{"formula": "bismuth oxide Bi2O3", "sg": "#206", "case": "bismuth interstitial (Bi_i), growth conditions giving the lowest defect formation energy", "xc": "ML-r2SCAN with HSE06 band edges", "remark": "further charges may be stable", "formation energy with Fermi level at valence band top (charge +2) [eV]": -0.5}
{"formula": "GeSi2O6", "sg": "#136", "case": "(100) facet", "xc": "ML-DFT (r2SCAN)", "filled surface states above valence top [eV]": 0.45}
{"formula": "cesium calcium chloride Cs4CaCl6", "sg": "#167", "xc": "ML-r2SCAN+rVV10 shifted to the HSE06 gap", "onset of direct absorption at 10 per μm [eV]": 7.1}
{"formula": "Ca2SiO4", "sg": "#1", "xc": "ML-r2SCAN+rVV10", "Young's modulus [GPa]": 114}